crystal  symmetry  method  remark  result
Gd4HgBi2S10  #1  ML-r2SCAN meta-GGA  -  E_form -1.50 eV atom⁻¹
melt-quenched amorphous Sn0.14Ge0.13As0.29Sb0.44  -  ML-r²SCAN+rVV10  a learned potential made the glass  dens. 5.96 g/cm3